Machine-learning estimates, not calculations

| Compound | Theory | Remark | Work of separation [J/m²] |
|---|---|---|---|
| I4/mcm KN3(112) on Ibam SiS2(010) | estimated r²SCAN+rVV10 | - | 0.21 |
| BaNbO3(100) [Pm-3m]/AgLaOS(102) [P4/nmm] | estimated r²SCAN+rVV10 | this method failed a lab check: work of separation | 1.58 |
| P-6m2 LiPd(0001) on Fm-3m Ni(100) | estimated r²SCAN+rVV10 | - | 3.52 |
| Ti2AlN(0001) [P63/mmc]/LaPb3(110) [Pm-3m] | estimated r²SCAN+rVV10 | - | 2.75 |
| BaMgF4(010) [Cmc21]/MgAl2O4(110) [Fd-3m] | estimated r²SCAN+rVV10 | - | 0.98 |
| P63/mmc Tc(0001) on P63mc CdBr2(0001) [4H polytype] | estimated r²SCAN+rVV10 | this method failed a lab check: work of separation | 0.42 |
| Ta3N5(110) [Cmcm]/Bi2GeO5(100) [Cmc21] | estimated r²SCAN+rVV10 | - | 1.66 |
| HoHg(100) [Pm-3m]/ZnSb(100) [Pbca] | estimated r²SCAN+rVV10 | this method failed a lab check: work of separation | 2.17 |
| W2C(010) [Pbcn]/NdZn(110) [Pm-3m] | estimated r²SCAN+rVV10 | - | 3.59 |
| Pnnm CaCl2(100) on I41/a BaMoO4(001) | estimated r²SCAN+rVV10 | - | 0.51 |
| Mo(110) in contact with Si-ended Mo5Si3(110) (W5Si3 type) | estimated r²SCAN+rVV10 | this method has passed no lab check, and failed one on pairs that react | 4.17 |
| Pm-3m LaPb3(100) on P63/mmc Ti2AlN(0001) | estimated r²SCAN+rVV10 | - | 2.87 |
| HfTe2(0001) [P-3m1]/BaO2H2(001) [P21/c] | estimated r²SCAN+rVV10 | this method failed a lab check: work of separation | 0.35 |
| Ba3P4(110) [Fdd2]/Rh2S3(100) [Pbcn] | estimated r²SCAN+rVV10 | - | 1.23 |
| CaBr2(010) [Pnnm]/RuTe2(110) [Pa-3] | estimated r²SCAN+rVV10 | - | 0.67 |
| FePd(001) [P4/mmm]/TiTc(100) [Pm-3m] | estimated r²SCAN+rVV10 | - | 5.97 |